{"formula": "PbSnO3/Ba0.5Sr0.5Sn0.75Ge0.25O3 on PrScO3(001)", "xc": "an ML model of a dielectric-dependent hybrid with spin–orbit coupling", "remark": "this method failed a lab check", "valence band offset (PbSnO₃ relative to Ba₀.₅Sr₀.₅Sn₀.₇₅Ge₀.₂₅O₃) [eV]": 0.90}